1. GaAs/GaAs0.5625Sb0.4375 on InP(001): ML-HSE06+SOC (remark: this method failed a lab check) VBO (GaAs relative to GaAs0.5625Sb0.4375) -0.2 eV
2. Bi4SeS2 (space group R-3m), (01-15) surface: ML-r²SCAN+D4 work function 4.1 eV
3. tetragonal Al5Ti2Zr (space group I4/mmm, tetragonal): ML-r2SCAN meta-GGA predicted band-gap energy 0.0 eV
4. LaGe on top of AlGaSb2(110): ML-r2SCAN meta-GGA interfacial energy -0.2 J/m^2
5. NaBr(100)/orthorhombic BaTiO3(010) junction: ML-r²SCAN+rVV10 with HSE06 band edges VBO (NaBr relative to BaTiO3) 0.2 eV
6. monoclinic Hf2ZrPb3O9 (space group Cm, monoclinic), vacant Hf site, in the growth that favours it most: ML-r²SCAN with HSE06 band edges (remark: further charges may be stable) energy of defect formation with the Fermi level at the gap centre 0.5 eV
7. monoclinic ordered Rb0.5Li0.5O (space group P2_1/m, monoclinic), vacant O site, in the growth that favours it most: ML-r²SCAN with HSE06 band edges (remark: further charges may be stable) energy of defect formation with the Fermi level at the gap centre 0.5 eV
8. InxAl1−xAs (x = 0.625)/HgxMg1−xSe (x = 0.4375) heterojunction (substrate: GaSb(001)): ML-HSE06+SOC (remark: this method failed a lab check) CBO (Hg0.4375Mg0.5625Se relative to In0.625Al0.375As) -0.1 eV